Output of a DFT surrogate for known or invented materials (not simulated directly)

With an ML model of a dielectric-dependent hybrid+SOC, we obtain for the β-Al0.25In0.5Ga1.25O3/β-AlIn0.25Ga0.75O3 interface on β-Al0.25Ga1.75O3(−201) (remark: this method failed a lab check) a conduction band offset ΔEc (positive if lower in β-Al0.25In0.5Ga1.25O3) of 0.70 eV.